## (011)-oriented Sc₃HfW₂C₆ surface (Cmcm)
ML-r²SCAN results
E_vac − E_F: 3.85 eV

## Cs₂ZnSnS₄ (C2)
ML-r²SCAN+rVV10 results
bulk modulus B: 19.8 GPa

## rhombohedral GeTe (112̄0)/PbS (100) heterointerface
ML-r²SCAN+rVV10 with HSE06 band edges results
VBO (film − the substrate): 0.35 eV

## amorphous Si34As9Te57
ML-r²SCAN+D3 results
remark: a learned potential made the glass
E_form: 0.03 eV/atom

## K₅Sn₃Sb₂F₂₁ (I4/mmm)
ML-r²SCAN results
predicted band gap E_g: 3.93 eV

## (011̄8)-oriented Li₃Sr₈Cu₂Si₄I₂Br₃ surface (R3̄m)
ML-r²SCAN+rVV10 results
VBM depth below vacuum: 2.84 eV

## molybdic anhydride (P2₁/m), Ta-for-Mo substitution
ML-HSE06 results
remark: further charges may be stable
trap level E_t − E_v (0/1-): 1.62 eV

## post-perovskite CaPtO₃, temperature: 300
ML-r²SCAN results
isotopically pure average lattice thermal conductivity at 300 K (r2SCAN, BTE): 28.6 W m⁻¹ K⁻¹

## (103̄)-oriented Sc₆AsS₃ surface (P2₁/m)
ML-r²SCAN results
E_vac − E_F: 3.27 eV

## amorphous Nb₁₉.₉Ga₅.₄Ta₄.₈O₆₉.₉
ML-r²SCAN+rVV10 results
remark: a learned potential made the glass
elastic modulus: 70 GPa

## (001)-oriented Si₂NbN₃ surface (I4/mmm)
ML-RPBE results
RPBE ΔE_ads(*C): 3.38 eV

## gallium monoarsenide (P6₃mc), Mg-for-Ga substitution
ML-HSE06 results
remark: further charges may be stable
trap level E_t − E_v (1+/0): 0.01 eV